Machine-learning estimates, not calculations

BiOI(001) grown on Ta3N5(001) by ML-estimated r2SCAN+rVV10 → work of separation per unit area 0.39 J m-2
CoF2(110) grown on BaAu2P4(001) by ML-estimated r2SCAN+rVV10 → work of separation per unit area 0.76 J m-2
TaS2(0001) grown on PdCoO2(01-15) by ML-estimated r2SCAN+rVV10 → work of separation per unit area 1.36 J m-2
Im-3m W(110) on Fddd TiSi2(001) by ML-estimated r2SCAN+rVV10 → work of separation per unit area 4.85 J m-2
Cr(110)/Si-terminated W5Si3(110) interface by ML-estimated r2SCAN+rVV10 (remark: this method has passed no lab check, and failed one on pairs that react) → interface separation energy 3.62 J m-2
Pm-3n Nb3Au(100) on R-3m Bi(01-12) by ML-estimated r2SCAN+rVV10 → work of separation per unit area 2.44 J m-2
Ru(10-11) grown on CuMnAs(100) by ML-estimated r2SCAN+rVV10 → work of separation per unit area 3.9 J m-2
Y6WO12(01-12) grown on YVO4(110) by ML-estimated r2SCAN+rVV10 → work of separation per unit area 1.68 J m-2
TiSi(001) grown on Pd2Ge(10-10) by ML-estimated r2SCAN+rVV10 → work of separation per unit area 3.68 J m-2
ZrCoBi(100) grown on ThCl4(001) by ML-estimated r2SCAN+rVV10 → work of separation per unit area 0.77 J m-2
MoSi2(110) grown on NbAu2(11-20) by ML-estimated r2SCAN+rVV10 → work of separation per unit area 3.6 J m-2
PtCoO2(01-12) grown on Ti(0001) by ML-estimated r2SCAN+rVV10 → work of separation per unit area 5.23 J m-2
Rh(001)/Hf-terminated SrHfO3(010) interface by ML-estimated r2SCAN+rVV10 (remark: this method failed a lab check: a work of adhesion's change between two substrates) → interface separation energy 1.73 J m-2
Pm-3m Pd3Sn(100) on F-43m HfPdSn(100) by ML-estimated r2SCAN+rVV10 (remark: this method failed a lab check: work of separation) → work of separation per unit area 3.61 J m-2
Cmcm V2B3(010) on Fd-3m ScNi2(100) by ML-estimated r2SCAN+rVV10 → work of separation per unit area 4.46 J m-2
Ni2Ge(001) grown on ZnSe2(110) by ML-estimated r2SCAN+rVV10 (remark: this method failed a lab check: work of separation) → work of separation per unit area 2.03 J m-2
Fd-3m ZrMo2(110) on Im-3m Li(110) by ML-estimated r2SCAN+rVV10 → work of separation per unit area 2.08 J m-2
In(110) grown on Nb2Se3(10-1) by ML-estimated r2SCAN+rVV10 → work of separation per unit area 0.69 J m-2
PtTe(0001) grown on CrB(010) by ML-estimated r2SCAN+rVV10 → work of separation per unit area 2.2 J m-2
body-centered cubic W(110) grown on TaC(100) by ML-estimated r2SCAN+rVV10 → work of separation per unit area 3.92 J m-2
PtS(112) grown on CaMgC2O6(10-14) by ML-estimated r2SCAN+rVV10 → work of separation per unit area 1.1 J m-2
Fd-3m TiW(111) [bcc (111)] on I4/mmm In(110) by ML-estimated r2SCAN+rVV10 → work of separation per unit area 2.89 J m-2
P6/mmm ScB2(11-20) on I41md NbAs(001) by ML-estimated r2SCAN+rVV10 → work of separation per unit area 4.62 J m-2
SiTe2(01-11) grown on NdPt2(100) by ML-estimated r2SCAN+rVV10 → work of separation per unit area 2.18 J m-2